1. PtLiTe (P4/mmm): ML-r²SCAN plasma frequency 5.56 eV
2. Ti9Gd3Li4N16 (Pm): ML-r²SCAN shear modulus 116 GPa
3. Bi5Ag2Ca5 (C2/m): ML-r2SCAN, quasi-harmonic to first order mean linear thermal expansion at 300 K by r2SCAN 19.1 10⁻⁶/K
4. Ir(001)/Si-terminated caesium chloride-structured RuSi(111) interface: ML-r2SCAN+rVV10 (remark: this method failed a lab check) work of separation 4.55 J/m²